Compound; Space group; Case; Method; IP [eV]
molybdenum trioxide (101) surface; P4mm; from the bulk band edges; ML-HSE06 hybrid DFT; 9.2
potassium thiogallate (301) surface; I-42d; from the bulk band edges; ML-r²SCAN+rVV10; 5.6
niobium oxytrifluoride (010) surface; P2_1/c; from the bulk band edges; ML-HSE06 hybrid DFT; 11.0
La2Hf3O9; C2/m; (021) surface, from the bulk band edges; ML-r2SCAN meta-GGA; 6.5